{"formula": "TlLaMnTe3", "sg": "Cmcm", "xc": "ML-r²SCAN shifted to the HSE06 gap", "predicted E_onset − Eg [eV]": 0.188}